{"compound": "LuTa2C3", "space_group": "Immm", "method": "ML-r2SCAN", "bulk modulus [GPa]": 267}
{"compound": "SrCa2SnN", "space_group": "P4/mmm", "method": "ML-r2SCAN+rVV10, from the Fermi surface", "mean plasma frequency [eV]": 2.79}
{"compound": "Sc2Si2O7(110) (thortveitite structure)/Pb(001) interface", "method": "ML-r2SCAN+rVV10 with HSE06 band edges", "electron barrier [eV]": 1.75}
{"compound": "LuNbB2", "space_group": "Cmmm", "method": "ML-r2SCAN", "formation energy [eV/atom]": -0.60}
{"compound": "Co2Te", "space_group": "Cmcm", "method": "ML-HSE06", "estimated band gap [eV]": 0.00}
{"compound": "CsRbGeI4", "space_group": "I4mm", "method": "ML-r2SCAN+rVV10", "estimated band gap [eV]": 0.96}
{"compound": "Mn3Cr2Ti3O12", "space_group": "Ia-3d", "method": "ML-r2SCAN+U", "hole mass [m_e]": 6.0}
{"compound": "TaAs2(100) (C2/m)/Cu2HgSiSe4(010) (Pmn2_1) contact", "method": "ML-r2SCAN+rVV10 with HSE06 band edges", "remark": "this method failed a lab check", "electron barrier [eV]": 0.15}
{"compound": "CeSn3O8", "space_group": "P-1", "system": "point defect V_Sn", "method": "ML-HSE06", "remark": "further charges may be stable", "transition level above valence band (+1/0) [eV]": 1.40}
{"compound": "Co2TiAu", "space_group": "Fm-3m", "system": "(100) surface", "method": "ML-r2SCAN", "surface energy [J/m2]": 2.05}
{"compound": "Hf2Hg4Te4Pd3O2", "space_group": "Cmcm", "system": "(001) facet", "method": "ML-r2SCAN+rVV10", "work function [eV]": 4.86}
{"compound": "interface of In0.1875Ga0.8125As0.5625P0.4375 with In0.125Al0.875As0.125Sb0.875 on a (110) In0.25Ga0.75As substrate", "method": "ML-HSE06 + spin-orbit coupling", "remark": "this method failed a lab check", "hole barrier from the first layer into the second [eV]": -0.75}